Approximate values from a learned model for real and hypothetical materials (not first-principles results).

Compound; Space group; Case; Functional; Remark; Result
HfAl3/GaAs (110) contact; -; -; ML-r2SCAN with HSE06 band edges; this method failed a lab check; electron barrier 0.52 eV
Ca2 O8 Zr3; C2/m; 300 K; ML-r²SCAN; -; isotopically pure lattice thermal conductivity 6.4 W/(m K)
Sc8Nb3Al6CoNi2; P-1; -; ML-r²SCAN; -; plasma frequency 1.85 eV
NdTe (100) on a TiW (100) [bcc (100)] substrate; -; -; ML-r2SCAN+rVV10; this method failed a lab check; work of separation 1.90 J/m²
glassy Al0.68La0.16Si0.08Sc0.08O1.54; -; -; ML-r²SCAN; a learned potential made the glass; estimated gap with tail states 4.21 eV
glassy Ga0.09Ge0.1As0.31Te0.21S0.29; -; -; ML-r2SCAN+D3; a learned potential made the glass; formation energy -0.13 eV/atom
glassy Si0.63Al0.21Y0.16O1.815; -; -; ML-r2SCAN+rVV10; a learned potential made the glass; Young's modulus 81 GPa
Nb4 O18 Sr6 Ti1; R-3m; 300 K; ML-r²SCAN; -; isotopically pure lattice thermal conductivity 2.61 W/(m K)
CuPd (110)/BaSO4 (100) interface; -; -; ML-r2SCAN+rVV10; this method failed a lab check; work of separation 0.57 J/m²
Ag6 As1 S6 Sb1; R3; -; ML-r2SCAN+rVV10; -; hole mass 0.99 m_e
amorphous Ge39Ga26Sb7Te28; -; -; ML-r2SCAN with HSE06's shift; "a learned potential made the glass; this method failed a lab check"; estimated Tauc gap 0.57 eV
InAs–Cd0.9375Hg0.0625S heterointerface grown on InP(001); -; -; ML-HSE06 + spin-orbit coupling; this method failed a lab check; hole barrier from the first layer into the second 1.40 eV